ML estimates for known or invented materials (not calculations).

film of Bi<sub>2</sub>TeO<sub>6</sub> (010) on Sc<sub>4</sub>C<sub>3</sub> (100) / ML-r2SCAN+rVV10 (remark: this method failed a lab check) / work of separation 3.61 J/m²
film of hexagonal Co (10-11) on rhombohedral GeTe (11-20) / ML-r2SCAN+rVV10 (remark: this method failed a lab check) / work of separation 2.25 J/m²
film of MgF<sub>2</sub> (110) on Bi<sub>2</sub>In<sub>4</sub>S<sub>9</sub> (001) / ML-r2SCAN+rVV10 (remark: this method failed a lab check) / work of separation 0.44 J/m²
film of La<sub>2</sub>O<sub>2</sub>Te (101) on YScO<sub>3</sub> (001) / ML-r2SCAN+rVV10 (remark: this method failed a lab check) / work of separation 1.01 J/m²
film of VB (010) on RuAl (110) / ML-r2SCAN+rVV10 (remark: this method failed a lab check) / work of separation 5.21 J/m²
I41/amd Sn(100) on F-43m CdS(100) / ML-r2SCAN+rVV10 (remark: this method failed a lab check) / work of separation 0.75 J/m²
film of SnO (001) on SnS (100) / ML-r2SCAN+rVV10 (remark: this method failed a lab check) / work of separation 0.33 J/m²
film of GaSe (0001) (P6<sub>3</sub>/mmc) on tetragonal GeO<sub>2</sub> (100) / ML-r2SCAN+rVV10 (remark: this method failed a lab check) / work of separation 0.24 J/m²
film of In (001) on GaAs (111)A, coincidence cell 2 / ML-r2SCAN+rVV10 (remark: this method failed a lab check) / work of separation 1.05 J/m²
P-43m Cu3NbS4(110) on P4/nmm BiOF(001) / ML-r2SCAN+rVV10 (remark: this method failed a lab check) / work of separation 0.58 J/m²
I4/mmm La2O2Te(101) on I4/mmm MoSi2(001) / ML-r2SCAN+rVV10 (remark: this method failed a lab check) / work of separation 0.68 J/m²
film of CuBr (110) on BAs (110) / ML-r2SCAN+rVV10 (remark: this method failed a lab check) / work of separation 0.77 J/m²
Pm-3m LuMg(111) on R3m ZrCl2(0001) / ML-r2SCAN+rVV10 (remark: this method failed a lab check) / work of separation 0.58 J/m²
film of TiGe<sub>2</sub> (001) on LaCuOS (102) / ML-r2SCAN+rVV10 (remark: this method failed a lab check) / work of separation 1.33 J/m²
film of ScPtSb (110) on SrMgOS (010) (Cmcm) / ML-r2SCAN+rVV10 (remark: this method failed a lab check) / work of separation 0.84 J/m²
film of In (110) on SmSF (001) / ML-r2SCAN+rVV10 (remark: this method failed a lab check) / work of separation 0.48 J/m²
film of LuIr<sub>2</sub> (100) on Ga<sub>2</sub>Te<sub>5</sub> (100) / ML-r2SCAN+rVV10 (remark: this method failed a lab check) / work of separation 2.40 J/m²
film of KBr (110) on hexagonal MoS<sub>2</sub> (0001) / ML-r2SCAN+rVV10 (remark: this method failed a lab check) / work of separation 0.20 J/m²
Pnma Bi2S3(100) on P63/mmc V2AlC(0001), fit 2 / ML-r2SCAN+rVV10 (remark: this method failed a lab check) / work of separation 3.27 J/m²
film of VP (10-10) on Mo (100) / ML-r2SCAN+rVV10 (remark: this method failed a lab check) / work of separation 4.12 J/m²
film of Te (10-10) on Ho<sub>2</sub>O<sub>2</sub>Se (0001) / ML-r2SCAN+rVV10 (remark: this method failed a lab check) / work of separation 0.34 J/m²
film of ThTe (110) on AlAs (111)A / ML-r2SCAN+rVV10 (remark: this method failed a lab check) / work of separation 1.46 J/m²
film of Pt (100) on Ca<sub>2</sub>Sn (001) / ML-r2SCAN+rVV10 (remark: this method failed a lab check) / work of separation 3.43 J/m²
I-4 Ni3P(110) on F-43m SiC(100) / ML-r2SCAN+rVV10 (remark: this method failed a lab check) / work of separation 3.84 J/m²